ML estimates for possibly hypothetical materials.

When BaPdAsNi (P4/nmm) is calculated with ML-r²SCAN, the room-temperature resistivity is 41.9 μΩ·cm. When Lu2Hf2ZnB12Au (P3m1) is calculated with ML-r²SCAN, the room-temperature resistivity is 20.6 μΩ·cm. We ran ML-PBEsol+SOC on TiTaN (P4/nmm) and found that its room-temperature resistivity is 21.1 μΩ·cm. We ran ML-r²SCAN on CaNi2AgIr8 (C2221) and found that its room-temperature resistivity is 58 μΩ·cm. When GeZnP (P2_13) is calculated with ML-r²SCAN, the room-temperature resistivity is 45.8 μΩ·cm. When ReTaCN (Pmm2) is calculated with ML-r²SCAN, the room-temperature resistivity is 16.0 μΩ·cm. When Mo2Ga4CdZr (P6_3/mmc) is calculated with ML-r²SCAN, the room-temperature resistivity is 36.3 μΩ·cm. We ran ML-r²SCAN on Al2Au (P-3m1) and found that its room-temperature resistivity is 6.0 μΩ·cm. When Sc2SnTe5 (C2/m) is calculated with ML-r²SCAN, the room-temperature resistivity is 92 μΩ·cm. We ran ML-r²SCAN on Sc5Ir4Sn (I-4m2) and found that its room-temperature resistivity is 18.3 μΩ·cm. When Al2Ba5Se2 (Cmce) is calculated with ML-r²SCAN, the room-temperature resistivity is 196 μΩ·cm. When NaHfS2 (P63/mmc) is calculated with ML-GGA-PBEsol, the room-temperature resistivity is 63 μΩ·cm. When Al8Ir4U (I4/mmm) is calculated with ML-GGA-PBEsol, the room-temperature resistivity is 49 μΩ·cm. We ran ML-r²SCAN on Ge6Tc2Y (Fm-3m) and found that its room-temperature resistivity is 119 μΩ·cm. When PtZn7Be5Ti9 (C2/m) is calculated with ML-r²SCAN, the room-temperature resistivity is 86 μΩ·cm. We ran ML-r²SCAN on DyNbCrMg (F-43m) and found that its room-temperature resistivity is 64 μΩ·cm. When TiHf6Te (P-31c) is calculated with ML-r²SCAN, the room-temperature resistivity is 136 μΩ·cm. We ran ML-r²SCAN on InSc2C MAX phase and found that its room-temperature resistivity is 23.4 μΩ·cm. We ran ML-r²SCAN on PtGaO2 (R-3m) and found that its room-temperature resistivity is 4.7 μΩ·cm. When Pr3AlSi2 (Pnma) is calculated with ML-r²SCAN, the room-temperature resistivity is 130 μΩ·cm. When MoHgN2 (P6_3mc) is calculated with ML-r²SCAN, the room-temperature resistivity is 27.0 μΩ·cm. We ran ML-r²SCAN on PdHfB4 (Cmmm) and found that its room-temperature resistivity is 26.3 μΩ·cm. When LaNi2Si3 (I4/mmm) is calculated with ML-r²SCAN, the room-temperature resistivity is 30.3 μΩ·cm. When Ti6Ga4Mo2Au (P21/m) is calculated with ML-GGA-PBEsol, the room-temperature resistivity is 85 μΩ·cm. When Pt3Ni2InHoNd2 (P312) is calculated with ML-r²SCAN, the room-temperature resistivity is 45.6 μΩ·cm. When CrV3C4 (P-6m2) is calculated with ML-r²SCAN, the room-temperature resistivity is 22.7 μΩ·cm. When Mg8Si20Ni3Pd9 (Cm) is calculated with ML-r²SCAN, the room-temperature resistivity is 34.5 μΩ·cm. We ran ML-GGA-PBEsol on RbAl2Ge2 (I4/mmm) and found that its room-temperature resistivity is 31.6 μΩ·cm. We ran ML-r²SCAN on Zn7Ag2Ca3 (R-3m) and found that its room-temperature resistivity is 18.4 μΩ·cm. When Rh8Al24Y3Ca3 (P-1) is calculated with ML-r²SCAN, the room-temperature resistivity is 35.3 μΩ·cm. When Ta6CuGe7 (I4mm) is calculated with ML-GGA-PBEsol, the room-temperature resistivity is 41.1 μΩ·cm.